* CrWO6 [P-1]: ML-r2SCAN and r2SCAN+rVV10 static dielectric constant 32.7
* In2TeSe4 [I4/m]: ML-r2SCAN and r2SCAN+rVV10 static dielectric constant 19.1
* Ca3Co2O6 [Pnma]: ML-r2SCAN and HSE06 static dielectric constant 16.5
* Mg2Pb3I3F7 [P-1]: ML-r2SCAN meta-GGA static dielectric constant 22.5
* Sn4AsP3 [R-3]: ML-r2SCAN and r2SCAN+rVV10 static dielectric constant 12.9
* thallium antimony disulfide [R-3m]: ML-r2SCAN and r2SCAN+rVV10 static dielectric constant 142
* Rb16W7O29 [P1]: ML-r2SCANh static dielectric constant 6.46
* Ca6Hf2Ni3O13 [Pmm2]: ML-r2SCANh static dielectric constant 17.2
* baria [Fm-3m]: ML-r2SCAN0 static dielectric constant 47.4
* Mg2Sn3O8 [R3m]: ML-r2SCAN meta-GGA static dielectric constant 9.0
* GeBiTe2O8 [P21]: ML-r2SCANh static dielectric constant 21.7
* GaNbWO6 [P21]: ML-r2SCAN meta-GGA static dielectric constant 39.2
* Sr3Bi2Se6 [C2/m]: ML-r2SCAN meta-GGA static dielectric constant 37.3
* Gd8GaSc7O24 [R-3]: ML-HSE06 hybrid DFT static dielectric constant 23.6
* NaFe(SO4)F·2H2O [P2_1/m]: ML-r2SCAN+U and HSE06 static dielectric constant 6.8
* CdHgTe2 [R3m]: ML-r2SCAN and r2SCAN+rVV10 static dielectric constant 16.3